At the ML-r2SCAN+rVV10 level, a (11-20)-oriented intermetallic Zr5CuBi3 surface (P63/mcm) shows a work function of 4.0 eV.
According to ML-DFT-PBEsol, a (01-13)-oriented surface of CaRh2P2 (calcium rhodium phosphide) (P-3m1) has a work function of 4.0 eV.
At the ML-DFT-r2SCAN level, a (11-20)-oriented intermetallic PbZn4 surface (P-6m2) shows a work function of 4.1 eV.
According to ML-DFT-r2SCAN, a (1 0 0)-oriented MnZnNi10Ge3Rh12 surface (Cmm2) has a work function of 4.8 eV.
According to ML-DFT-r2SCAN, a (1 0 1)-oriented intermetallic MnZn20Ga3 surface (Pnma) has a work function of 4.3 eV.
At the ML-DFT-r2SCAN level, a (1 0 3)-oriented intermetallic Ba2MgGa10 surface (I4/mmm) shows a work function of 3.6 eV.
According to ML-DFT-r2SCAN, a (11-21)-oriented surface of Cr2C (chromium carbide) (P-31m) has a work function of 4.6 eV.
At the ML-DFT-r2SCAN level, a (0 1 0)-oriented surface of Sr4Pd5Si5 (strontium palladium silicide) (Cmcm) shows a work function of 3.1 eV.
At the ML-DFT-r2SCAN level, a (1 0 0)-oriented intermetallic CeNi2Sn2 surface (P4/nmm) shows a work function of 4.1 eV.
According to ML-DFT-r2SCAN, a (0 1 0)-oriented surface of CuV3O8 (copper vanadium oxide) (Cm) has a work function of 5.9 eV.
At the ML-DFT-r2SCAN level, a (0 0 1)-oriented surface of BaNi2Ge2 (barium nickel germanide) (I4/mmm) shows a work function of 1.3 eV.
According to ML-DFT-r2SCAN, a (0 0 1)-oriented surface of ZrCo4P (zirconium cobalt phosphide) (C2/c) has a work function of 4.4 eV.